Crystal  Method  Remark  n-type SBH [eV]
GaN(101̄0)/ZrNi₂Ga interface  ML-r²SCAN with HSE06 band edges  this method failed a lab check  0.87
AlGaN₂(101̄0)/HfGe interface  ML-r²SCAN with HSE06 band edges  this method failed a lab check  1.47
AlP(001)/NbPtSi interface  ML-r²SCAN with HSE06 band edges  this method failed a lab check  0.79
Hf5Si3 on GaP(001)  ML-r²SCAN with HSE06 band edges  this method failed a lab check  1.05
LuB2 on SiGe(001)  ML-r²SCAN with HSE06 band edges  this method failed a lab check  0.48
In₂AsP(001)/ScPd₂Ga interface  ML-r²SCAN with HSE06 band edges  this method failed a lab check  -0.21
TiSb2 on c-BN(110)  ML-r²SCAN with HSE06 band edges  this method failed a lab check  2.87
AlSb(110)/Y₅Sn₃ interface  ML-r²SCAN with HSE06 band edges  this method failed a lab check  0.71
H-terminated diamond(111)/YRh interface  ML-r²SCAN with HSE06 band edges  this method failed a lab check  3.49
F-terminated diamond(111)/Sb interface  ML-r²SCAN with HSE06 band edges  this method failed a lab check  1.03
c-BN(001)/HfPt₃ interface  ML-r²SCAN with HSE06 band edges  this method failed a lab check  3.49
GaN(0001)/Ta₂AlC interface  ML-r²SCAN with HSE06 band edges  this method failed a lab check  0.75